# Surrogate-model predictions for known or invented materials (not first-principles results)

When V₃Cu₂AsO₁₂ (space group P2/m, #10) (at 300 K) is calculated with ML-r2SCAN meta-GGA, the percent of lattice heat conduction due to interband phonon tunneling is 18.4.
When ZnGa₂Te₂S₂ (space group P1, #1) (at 300 K) is calculated with ML-r2SCAN+rVV10, the percent of lattice heat conduction due to interband phonon tunneling is 0.3.
When Mg₅Al₇B₃Te₉Se₁₁ (space group C2/m, #12) (at 300 K) is calculated with ML-r2SCAN+rVV10, the percent of lattice heat conduction due to interband phonon tunneling is 6.9.
We ran ML-r2SCAN meta-GGA on YPS (space group Pnma, #62) (at 300 K) and found that its percent of lattice heat conduction due to interband phonon tunneling is 2.5.
When cadmium sulphate (space group Pmn2₁, #31) (at 300 K) is calculated with ML-r2SCAN meta-GGA, the percent of lattice heat conduction due to interband phonon tunneling is 23.7.
We ran ML-r2SCAN+rVV10 on Al2Ge2P4Se7 (space group P1) (at 300 K) and found that its percent of lattice heat conduction due to interband phonon tunneling is 4.0.
When Na2CoSiO4 (space group P21) (at 300 K) is calculated with ML-r2SCAN+U, the percent of lattice heat conduction due to interband phonon tunneling is 11.4.
When MnSb₂Se₄ (space group C2/m, #12) (at 300 K) is calculated with ML-r2SCAN meta-GGA, the percent of lattice heat conduction due to interband phonon tunneling is 14.7.
We ran ML-r2SCAN meta-GGA on Cs₂SnP₂O₆ (space group P3̄m1, #164) (at 300 K) and found that its percent of lattice heat conduction due to interband phonon tunneling is 20.1.
We ran ML-r2SCAN+rVV10 on Mn2SnS6 (space group C2/m) (at 300 K) and found that its percent of lattice heat conduction due to interband phonon tunneling is 0.7.
When SbBr₂ (space group C2/m, #12) (at 300 K) is calculated with ML-r2SCAN+U+rVV10, the percent of lattice heat conduction due to interband phonon tunneling is 13.4.
We ran ML-r2SCAN meta-GGA on Ra₃CdPtO₆ (space group R3̄c, #167) (at 300 K) and found that its percent of lattice heat conduction due to interband phonon tunneling is 7.3.
We ran ML-r2SCAN+rVV10 on CaBiS₂F (space group P4/nmm, #129) (at 300 K) and found that its percent of lattice heat conduction due to interband phonon tunneling is 7.9.
When Ba₃S₂O₄ (space group C2/m, #12) (at 300 K) is calculated with ML-r2SCAN meta-GGA, the percent of lattice heat conduction due to interband phonon tunneling is 13.0.
When La₃In₂Al₃O₁₂ (space group Cm, #8) (at 300 K) is calculated with ML-r2SCAN meta-GGA, the percent of lattice heat conduction due to interband phonon tunneling is 11.1.
We ran ML-r2SCAN+U on LuSc₂BiO₆ (space group P6₃22, #182) (at 300 K) and found that its percent of lattice heat conduction due to interband phonon tunneling is 16.3.